Surrogate-model predictions

Formula  Method  Remark  Result
CdCl2(0001)/Li2S(111) interface  ML-predicted r2SCAN+rVV10  -  work of separation (WoS) 0.31 J/m2
Mg(0001) on LiCl(110) (rock salt structure)  ML-predicted r2SCAN+rVV10  this method failed a lab check: a work of adhesion's change between two substrates  interfacial cleavage energy 0.3 J/m2
Zr5Al3C(10-11)/CuS(0001) interface  ML-predicted r2SCAN+rVV10  -  work of separation (WoS) 3.14 J/m2
Ca(001)/Ti2N(101) (anti-rutile structure) interface  ML-predicted r2SCAN+rVV10  this method has passed no lab check, and failed one on pairs that react  interfacial cleavage energy 1.8 J/m2
TiC(100)/FeNi3(100) interface  ML-predicted r2SCAN+rVV10  -  work of separation (WoS) 3.81 J/m2
Pm-3m ZrIr3(111) on C2/c Ta2O5(100)  ML-predicted r2SCAN+rVV10  this method failed a lab check: work of separation  work of separation (WoS) 1.92 J/m2
P63/mmc Ru(10-10) on F-43m ZnS(110)  ML-predicted r2SCAN+rVV10  this method failed a lab check: work of separation  work of separation (WoS) 2.02 J/m2
hexagonal NbN(10-10)/PtAs2(100) interface  ML-predicted r2SCAN+rVV10  this method failed a lab check: work of separation  work of separation (WoS) 1.64 J/m2